TaTiBe3Ni4C (space group P-62m)
functional: ML-PBEsol
electron-phonon resistivity at 300 K: 43.4 μΩ·cm

Zr<sub>4</sub>Te<sub>2</sub>C<sub>3</sub>(0001) slab (space group P-3m1, trigonal)
functional: ML-r2SCAN+rVV10
surface energy γ: 0.16 J/m^2